Machine-learning estimates, not calculations

We ran ML-r2SCAN on diffusing Hf interstitials carrying total charge +2 in bulk 2H-WS2 and found that its diffusion barrier is 1.6 eV.
When interstitial Ag atoms in charge state +2 in bixbyite Sc2O3 is calculated with surrogate r2SCAN, the rate-limiting migration barrier is 1.52 eV.
We ran estimated r2SCAN on vacancy-mediated arsenic diffusion in Al2O3 (space group R-3c) (corundum, on O's site, paired with a vacancy of O, charge +1) and found that its energy barrier for diffusion (excluding formation) is 2.89 eV.
We ran ML-r2SCAN on the 0 state of Si_i in ZnTe (space group F-43m) (zinc-blende) and found that its rate-limiting migration barrier is 0.56 eV.
We ran estimated HSE06 on vacancy-assisted Nb on La sites (with V_La), q = -2 in La2O3 (space group P-3m1) (hexagonal) and found that its migration barrier is 2.02 eV.
When the interstitial Nb atom, q = +2 in rhombohedral LiTaO3 is calculated with surrogate HSE06, the migration barrier is 2.25 eV.
When the interstitial Ga atom with charge -1 in β-Si3N4 is calculated with surrogate HSE06, the migration energy is 0.22 eV.
When mobile interstitial Ni in the +3 charge state in HfO2 (space group Pca21) (polar orthorhombic) is calculated with estimated HSE06, the kinetic barrier to long-range diffusion is 2.81 eV.
When vacancy-assisted Ta on Y sites (with V_Y), q = -1 in YOF (rhombohedral) is calculated with estimated r2SCAN, the rate-limiting migration barrier is 3.45 eV.
We ran ML-estimated HSE06 on B in interstitial configuration [+3] in quartz-type GeO2 and found that its activation energy for migration is 0.9 eV.
We ran ML-predicted r2SCAN on substitutional Sc on the Si sublattice diffusing with a Si vacancy in CoSi2 (fluorite-type) and found that its energy barrier for diffusion (excluding formation) is 1.96 eV.
When the -2 state of Zr_Zn–V_Zn pair in zinc-blende ZnSe is calculated with ML-predicted r2SCAN, the diffusion barrier is 1.65 eV.